Machine-learning estimates (not simulated directly):

When the HfZn₂/GaSb(001) contact is calculated with ML-r²SCAN, the interfacial energy is 0.63 J/m2.
When ZrGe2 on SiGe(001) is calculated with ML-r²SCAN, the interfacial energy is 0.96 J/m2.
We ran ML-r²SCAN on VPt3 on AlN(10-10) and found that its interfacial energy is 2.10 J/m2.
We ran ML-r²SCAN on the ErSi/AlGaSb₂(001) contact and found that its interfacial energy is 0.28 J/m2.
We ran ML-r²SCAN on the CoAl/InAlAs₂(001) contact and found that its interfacial energy is 1.39 J/m2.
We ran ML-r²SCAN on the Nb/GaP(110) contact and found that its interfacial energy is -0.28 J/m2.
We ran ML-r²SCAN on the VRh/O-terminated diamond(111) contact and found that its interfacial energy is -4.78 J/m2.
When the Zr₃Au/AlP(001) contact is calculated with ML-r²SCAN, the interfacial energy is -0.05 J/m2.